Nb(110) on Sb2O3(100) (valentinite structure)
functional: ML-r2SCAN+rVV10
remark: this method failed a lab check
work of adhesion (at most twice the metal's surface energy): 1.01 J/m²

Ba2GaRu4 [I4/mmm]
functional: ML-r2SCAN
interband ε2 (5 eV): 5.59